Estimates, from a fitted model

ML-estimated Young's modulus [GPa]:
Ti2BS | 270
Tm$_2$Rh$_{1.7622}$Mn$_{0.0178}$In (P4/mbm) | 106
NdPSe | 103
Ti3AlO2 | 230
Gd$_2$O$_7$Sc$_2$Sr | 201
Ti2AlC0.88N0.12 | 271
Dy$_3$Nb$_{0.66}$Ta$_{0.34}$O$_7$ | 200
HfMnNbTaTe$_5$Zr | 81
Ti$_{0.55}$Ta$_{0.44}$V$_{0.0094}$Cr$_{0.0006}$Si | 286
AlCd$_3$Ge | 64
Ag3As0.29Gd0.71S3 | 38.8
Gd$_{4.6}$NiMg$_{0.4}$ | 52
Ti$_{0.9}$W$_{0.1}$C | 480
Mn$_{2.28}$Fe$_{0.72}$Sn | 124
VGe$_2$ (vanadium digermanide) | 252
ordered Sn$_{0.5}$Si$_{0.5}$O$_2$ | 195
AlHfNZr | 256
I$_{1.9}$Ni$_{2.1}$ | 36.5
Au$_{15}$Mn$_3$Pb$_{10}$Rh$_8$ | 82
Au$_4$N$_4$Si | 66
Mn$_2$Sb$_{12}$Ti | 83
H$_3$C$_5$NiN$_2$ (C2/c) | 34.0
BCr$_5$Ge$_3$ | 223
SnTi$_3$ | 119
In$_{13}$Zn$_{126}$ | 95
Ti$_{0.39}$Ta$_{0.551}$Nb$_{0.029}$V$_{0.03}$C | 518
Sc$_5$Zn$_3$ | 107
CoInPt | 139
Fe2TeB4 | 231
Pd$_2$Sb$_2$TiZn | 103
BaCoSn3 | 80
LiHo2Rh2 | 79